Machine-learning estimates, not calculations

estimated r2SCAN+rVV10 predicts that Ce (111) on tungsten carbide-structured MoC (10−11) (remark: this method has passed no lab check, and failed one on pairs that react) has a separation work of 3.5 J m-2. estimated r2SCAN+rVV10 predicts that CrI3 (0001) covered by NiCl2 (0001) has an ideal work of separation (W_sep) of 0.3 J m-2. estimated r2SCAN+rVV10 predicts that La4Ti3O12 (01-12) covered by SnNb2O6 (100) has an ideal work of separation (W_sep) of 0.8 J m-2. estimated r2SCAN+rVV10 gives Ba2CaWO6 (110) covered by CoGe (001) (remark: this method failed a lab check: work of separation) an ideal work of separation (W_sep) of 1.7 J m-2.